These calculated values have been blurred a little, so none is exact.

Note that the approximate r2SCAN shift of the band offsets (Si0.5Ge0.5 less Si) for O in an interfacial interstitial site of the Si0.5Ge0.5/Si(110) heterostructure (0.6×10¹⁴ cm⁻²) (remark: the alloy is an ordered stand-in) is about 0.00 eV.
Note that the approximate HSE06 metastable transition level above valence band (0/-1) for As on N's site next to interstitial F in wurtzite GaN (P63mc) (remark: As_N–F_i can rearrange into a lower defect) is 1.86 eV.
In approximate r2SCAN+rVV10 with HSE06 band edges, the valence offset (film less substrate) associated with the monoclinic SrBi2O4(100)/monoclinic Ga4GeO8(001) interface is about 2.86 eV.
For the Si_Ga–Va_As pair in CuAu-I ordered InGaAs2 (ordered alloy structure), the approximate HSE06 binding energy (positive if they attract) (between neutral defects) is -0.30 eV.
This section concerns the Se_Si–Sn_Si pair in diamond cubic Si (Fd-3m), whose binding energy (positive if they attract) (Se_Si(+1) + Sn_Si(0) → Se_Si–Sn_Si(+1)) in approximate r2SCAN is 0.28 eV.
Property: segregation energy (from the interior of GaAs); system: Sc substituting for Al or Ga at the AlAs/GaAs(001) interface (0.78×10¹⁴ cm⁻²); approximate r2SCAN value: -0.11 eV.
Going by approximate r2SCAN, the segregation energy per defect for the Ru grain boundary on (11-23) with interstitial hole 2 occupied by S should be -2.56 eV.
